Estimates, from a fitted model

Columns: ML-estimated lattice constant c [Å]; ML-estimated Debye temperature Θ_D [K]; ML-estimated melting point [K]
Ba2CoO2Cu2Te2 (I4/mmm) is 21.1 200 1400
Al₆.₈Fe₃.₉₆Ga₁.₂Gd (I4/mmm, no. 139) is 5.6 470 1600
K1.6Fe4O7H0.4 (P-31m) is 8.3 420 1400
Er2Be2CO7 (P-421m) is 4.76 500 1700
LuFe6Si6 (P6/mmm) is 7.6 580 1700
Tb₂Ga₆Te₁₁ (R3̄c, no. 167) is 16.5 180 1100
Sr3ScTaO7 (I4/mmm) is 16.2 470 2500
CaSi2H2O4 (P43212) is 10.4 470 840